Calculated results with some random noise added

formula & case & method & result \\
\hline
θ-Al2O3 & Hf substituting for Al next to the Hf_Al substitutional defect & approximate HSE06 & (+2/+1) level measured from the valence band maximum 4.51 eV \\
baddeleyite-type HfO2 & W on Hf's site next to a vacancy of O & approximate HSE06 & energy of the +1/0 transition above the valence band top 4.15 eV \\